Estimated by a model fitted to DFT

CuTe(001) on top of Bi$_2$Te$_3$(0001) by surrogate r2SCAN+rVV10 (remark: this method failed a lab check: work of separation) → ideal work of separation 0.28 J/m^2
P-4m2 AlInP2(001) [zincblende (100)] on P-4m2 AlGaAs2(001) [zincblende (100)] by surrogate r2SCAN+rVV10 → ideal work of separation 1.34 J/m^2
Im-3m Nb(110) on Fddd RuAl2(111) by surrogate r2SCAN+rVV10 (remark: this method failed a lab check: work of separation) → ideal work of separation 3.14 J/m^2
SrSn$_2$As$_2$(0001) on top of Cu$_3$AsS$_4$(010) by surrogate r2SCAN+rVV10 (remark: this method failed a lab check: work of separation) → ideal work of separation 0.41 J/m^2